Learned estimates of DFT results for materials that may not exist:

amorphous B51La29Zr20 oxide
functional: ML-r2SCAN with HSE06's shift
remark: a learned potential made the glass; this method failed a lab check
estimated E$_{Tauc}$: 5.8 eV

InGaAs$_2$(100) [zincblende (110)] covered by PtO$_2$(110)
functional: ML-r2SCAN+rVV10 with HSE06 band edges
valence band discontinuity ΔE$_v$ (positive if higher in the film): -0.8 eV

amorphous strontium silicon oxynitride (Sr$_{0.5}$Si$_{0.5}$O$_{1.206}$N$_{0.196}$)
functional: an ML model of a learned potential
density: 3.6 g/cm3

Ga (gallium) (space group P6$_3$/mmc), dilute solid solution of silicon
functional: ML-r²SCAN
heat of solution with respect to the pure elemental solute: 0.7 eV

iron gold copper germanide (FeAuCuGe$_2$) (space group P3m1), (01-11) surface
functional: ML-r²SCAN
surface formation energy: 0.8 J/m²

sodium cadmium zirconium fluoride (NaCdZrF$_7$) (space group Cmcm), (010) surface, from the bulk band edges
functional: ML-r²SCAN
ionization potential: 8.8 eV

amorphous silicon aluminum oxynitride (Si$_{0.83}$Al$_{0.17}$O$_{0.998}$N$_{0.612}$)
functional: an ML model of a learned potential
density: 2.7 g/cm3

amorphous S$_{0.59}$Se$_{0.33}$Ge$_{0.08}$
functional: ML-r2SCAN+rVV10
remark: a learned potential made the glass
energy of formation: 0.0 eV atom⁻¹

CsLa$_2$CuSe$_3$S (space group Cmcm)
functional: ML-r2SCAN+rVV10
effective mass of a hole (m*$_h$): 2.0 m₀

GaAsP (P content 25%)–Al$_{0.5625}$Ga$_{0.4375}$As$_{0.9375}$Sb$_{0.0625}$ heterointerface, pseudomorphic on GaAs(001)
functional: ML-HSE06 + spin-orbit coupling
remark: this method failed a lab check
valence band discontinuity ΔE$_v$ (positive if higher in the first layer): 0.1 eV

titanium copper germanide (TiCu$_9$Ge$_2$) (space group P4/mmm)
functional: ML-r²SCAN
estimated band-gap energy: 0.0 eV

LaGaO$_2$Se (space group P2$_1$/m), T = 300 K
functional: ML-r²SCAN
lattice thermal conductivity without isotope scattering: 5 W/m-K

Ni$_2$Si(100)/La$_3$TaO$_7$(001) Schottky contact
functional: ML-r2SCAN+rVV10 with HSE06 band edges
remark: this method failed a lab check
Schottky barrier to the conduction band: 1.9 eV

ZrPtSr (space group Pnma), (101) surface
functional: ML-GGA-PBEsol
work function: 2.6 eV

RuTa/Al$_2$O$_3$ gate stack
functional: ML-r²SCAN
remark: a learned potential made the glass; this method failed a lab check
effective work function (EWF): 4.0 eV

2L-Ni$_2$AsTe$_2$
functional: ML-r2SCAN+rVV10
remark: this method failed a lab check
separation work: 0.38 J/m²

Al$_{0.625}$Ga$_{0.375}$As$_{0.875}$P$_{0.125}$–In$_{0.0625}$Ga$_{0.9375}$As$_{0.875}$P$_{0.125}$ heterointerface, pseudomorphic on GaAs(110)
functional: ML-HSE06 + spin-orbit coupling
remark: this method failed a lab check
conduction band discontinuity ΔE$_c$ (positive if higher in the second layer): -0.3 eV

Co3Ta (space group Pm-3m), (221) surface
functional: an ML model of the study of adsorption in HSE06 (starting from r2SCAN's structures)
ΔE$_{ads}$(CO) at the HSE06 level: -2.5 eV

amorphous SiO2/HfO2 with an oxide layer of 50% Ca and 50% Sm
functional: ML-r²SCAN
remark: a learned potential made the glass; this method failed a lab check; the HfO2 is largely crystalline
shift in threshold voltage: -0.72 V

fcc palladium, dilute solid solution of zinc
functional: ML-r²SCAN
heat of solution with respect to the pure elemental solute: -1.5 eV

Pb(001)/Y$_2$Si$_2$O$_7$(110) interface
functional: ML-r2SCAN+rVV10 with HSE06 band edges
Schottky barrier to the conduction band: 2.6 eV

intermetallic BaPd$_4$Sn$_2$ (space group I4/mcm)
functional: ML-r²SCAN
rigidity modulus: 26 GPa

monoclinic Zn₂AuTe₃ (zinc gold telluride) (space group Cc), (111) face
functional: ML-r2SCAN+rVV10
work function: 5.3 eV

Cd$_3$O(SO$_4$)$_2$ (space group P2$_1$/m), O$_{\mathrm{i}}$ defect
functional: ML-DD-RSH-CAM
remark: further charges may be stable
(+/0) charge transition level above the VBM: 2.4 eV

cubic NdPd₃S₄ (neodymium palladium sulfide) (space group Pm3̄n), (211) face
functional: ML-RPBE
surface formation energy: 0.6 J/m²

Mo(111) contact to h-BN monolayer
functional: ML-r2SCAN+rVV10
energy per unit area to separate the interface into unrelaxed slabs: 0.5 J/m²

Bi6NpO12 (space group R-3), at 300 K
functional: ML-r²SCAN
lattice thermal conductivity without isotope scattering: 2.3 W/m-K

C$_{16}$H$_{16}$N$_4$O$_3$ (space group P-1)
functional: ML-HSE
estimated band-gap energy: 3.1 eV

Mg$_2$AsN$_3$ (110) (space group Cmc2$_1$)
functional: ML-r²SCAN
ionization potential: 5.7 eV

CrSi$_6$Bi$_2$P$_4$O$_{28}$ (space group P6$_3$/m)
functional: ML-HSE
ε$_∞$: 3.1

intermetallic RuTi (110) (space group Pm-3m)
functional: ML-r²SCAN
oxygen adsorption energy calculated with the r²SCAN functional: -2.2 eV

indium molybdenum oxide (In$_6$MoO$_{12}$) (space group R-3)
functional: ML-r²SCAN
isotopically pure average lattice thermal conductivity at room temperature (r2SCAN, BTE): 2.3 W/m-K